Properties predicted by machine learning for real and hypothetical materials (not first-principles results)

Task: estimate the ML-r²SCAN result for LaRhSn₃ (space group Pm3̄m).
Answer: estimated E_g 0.00 eV

Task: estimate the ML-HSE06 result for Cu₃O₉Se₂SiZn (space group R3).
Answer: high-frequency dielectric constant 3.55

Q: What does ML-r²SCAN with hybrid band edges give for the a-GaLuO₃/Si₃Ge insulator-semiconductor interface (remark: a learned potential made the glass; this method failed a lab check)?
A: The conduction-edge offset (GaLuO₃ relative to Si₃Ge) is 0.92 eV.

Task: estimate the ML-r²SCAN result for KLiNaP₇ (space group P1̄).
Answer: estimated E_g 2.15 eV

Task: estimate the ML-r²SCAN result for InN₄TaTi₂ (space group P2/m).
Answer: free-carrier plasma frequency 5.22 eV

Task: estimate the ML-r²SCAN result for the (110) surface of Pd3Sb2S2 (space group I213).
Answer: surface energy γ 0.61 J/m²

Task: estimate the ML-r²SCAN result for AgAl₃Au₅CaSm (space group Cmmm).
Answer: compression modulus 99 GPa

Q: What does ML-r²SCAN give for a neutral vacancy on the Ag sublattice in AgCd₂GaSe₄ (space group I4̄2m) (Ag-rich)?
A: The defect formation energy is 0.90 eV.

Task: estimate the ML-r²SCAN result for HgLi₂Se₄Sn (space group Pc).
Answer: r2SCAN high-frequency relative permittivity 6.00

Task: estimate the ML-r²SCAN result for a-Sc₀.₅₁Ga₀.₄Ta₀.₀₉Ox (remark: a learned potential made the glass).
Answer: energy of formation (E_form) -2.95 eV/atom

Task: estimate the ML-r²SCAN result for Mo₃Nb on top of a-Al₂O₃ (remark: a learned potential made the glass; this method failed a lab check).
Answer: effective gate work function φ_m,eff 3.95 eV

Q: What does ML-r²SCAN give for a neutral vacancy on the W sublattice in Pd₁₂W (space group Im3̄) (W-rich)?
A: The defect formation energy is 1.45 eV.

Task: estimate the ML-r²SCAN result for an isolated Sn solute atom in manganese (space group I4̄3m).
Answer: dissolution energy from the elemental solute -0.26 eV

Q: What does ML-r²SCAN give for B and Nb on each other's sites in Zr2NbAlB8 (space group P6/mmm) (charge: 0)?
A: The energy cost of swapping two nearby atoms is 7.37 eV.

Task: estimate the ML-r²SCAN result for AmBa₂CuO₆ (space group P4/nbm).
Answer: electron band mass 3.5 m0

Task: estimate the ML-r²SCAN+rVV10 result for a-Hf₀.₉₃Nb₀.₀₇Ox (remark: a learned potential made the glass).
Answer: density 9.18 g/cc